Estimated by a model fitted to DFT

compound  symmetry  case  theory  pair binding energy (energy released on pairing) for Ga$_\text{Al}$[0] + Sc$_\text{Al}$[0] ⇌ (Ga$_\text{Al}$–Sc$_\text{Al}$)[0] [eV]
θ-Al2O3  C2/m  Ga on Al's site next to Sc on Al's site  surrogate HSE06  0.01